Neural-network predictions (not simulated directly).

With ML-r2SCAN meta-GGA, we obtain for orthorhombic Ta2VRu5 [Pbam] an elastic stiffness constant C12 of 201 GPa. With ML-r2SCAN meta-GGA, we obtain for orthorhombic CaFe6In6 [Immm] an elastic stiffness constant C12 of 46 GPa. Calculations on orthorhombic Ca2CuIrN2 [Pmmm] with ML-r2SCAN meta-GGA yield an elastic stiffness constant C12 of 50 GPa. Calculations on Y6BO6N3 [Cmcm] with ML-r2SCAN meta-GGA yield an elastic stiffness constant C12 of 97 GPa. Calculations on orthorhombic ScTaRh2Sn2 [Pmn21] with ML-r2SCAN meta-GGA yield an elastic stiffness constant C12 of 107 GPa. With ML-r2SCAN meta-GGA, we obtain for tetragonal PdTa4Sb5 [P4/mmm] an elastic stiffness constant C12 of 97 GPa. With ML-r2SCAN meta-GGA, we obtain for ZrTl2In4Si18Ag2 [Cmcm] an elastic stiffness constant C12 of 41 GPa. Calculations on rhombohedral Cs3K3HgF8 [R-3m] with ML-r2SCAN meta-GGA yield an elastic stiffness constant C12 of 23 GPa. With ML-r²SCAN+rVV10, we obtain for C15H10ClNOS2 [P-1] an elastic stiffness constant C12 of 8 GPa. With ML-r2SCAN meta-GGA, we obtain for cubic Hf6Cu16Si7 [Fm-3m] an elastic stiffness constant C12 of 115 GPa. With ML-r2SCAN meta-GGA, we obtain for orthorhombic HoLuAl [Pnma] an elastic stiffness constant C12 of 44 GPa. Calculations on orthorhombic Ca4GaIr3 [Pmmn] with ML-r2SCAN meta-GGA yield an elastic stiffness constant C12 of 45 GPa. Calculations on monoclinic Sr2Mg(HPO4)2(H2PO4)2 [P21/c] with ML-r²SCAN+U yield an elastic stiffness constant C12 of 35 GPa. Calculations on hexagonal SrCaYZn9Au12 [P63/mmc] with ML-r2SCAN meta-GGA yield an elastic stiffness constant C12 of 92 GPa. With ML-r²SCAN+rVV10 and r²SCAN, we obtain for Cu2MgHgO4 [I-4] an elastic stiffness constant C12 of 111 GPa. With ML-r2SCAN meta-GGA, we obtain for cubic AgNiMg4Se8 [F-43m] an elastic stiffness constant C12 of 55 GPa. Calculations on monoclinic Cr2Sn2Se5 [C2/m] with ML-r²SCAN+rVV10 yield an elastic stiffness constant C12 of 28 GPa. Calculations on tetragonal Ca2Zn4GaAl3 [P-4m2] with ML-r2SCAN meta-GGA yield an elastic stiffness constant C12 of 28 GPa. With ML-r²SCAN+rVV10, we obtain for triclinic S6H16CoTh10O8 [P-1] an elastic stiffness constant C12 of 66 GPa. Calculations on trigonal La15In4Ga6Si4Ge6 [P3m1] with ML-r2SCAN meta-GGA yield an elastic stiffness constant C12 of 38 GPa. Calculations on monoclinic Sc4GeTe2S [P2/m] with ML-r2SCAN meta-GGA yield an elastic stiffness constant C12 of 40 GPa. With ML-r2SCAN meta-GGA, we obtain for hexagonal Ba2PdCu [P63/mmc] an elastic stiffness constant C12 of 25 GPa. Calculations on triclinic ZrMn3Ni3Pd [P1] with ML-r2SCAN meta-GGA yield an elastic stiffness constant C12 of 110 GPa. Calculations on triclinic Rh24H24CoN6O4 [P-1] with ML-r²SCAN+rVV10 yield an elastic stiffness constant C12 of 129 GPa. With ML-r2SCAN meta-GGA, we obtain for trigonal MgPdInSn [P3m1] an elastic stiffness constant C12 of 61 GPa. Calculations on orthorhombic Ta2Nb2Al [Fmmm] with ML-r2SCAN meta-GGA yield an elastic stiffness constant C12 of 139 GPa. Calculations on monoclinic GdGa6Ni9RhAu4 [C2/c] with ML-r2SCAN meta-GGA yield an elastic stiffness constant C12 of 128 GPa. Calculations on FeCo3C4 [Pm] with ML-r2SCAN meta-GGA yield an elastic stiffness constant C12 of 188 GPa. Calculations on orthorhombic Sr2LaFe3O8 [Pmc21] with ML-r²SCAN+U yield an elastic stiffness constant C12 of 107 GPa. Calculations on ScB12 [Fm-3m] with ML-r2SCAN meta-GGA yield an elastic stiffness constant C12 of 111 GPa. Calculations on Pt3Cu [Pm-3m] with ML-r2SCAN meta-GGA yield an elastic stiffness constant C12 of 211 GPa. Calculations on triclinic Ca6ZnSi8S23 [P-1] with ML-r2SCAN meta-GGA yield an elastic stiffness constant C12 of 25 GPa.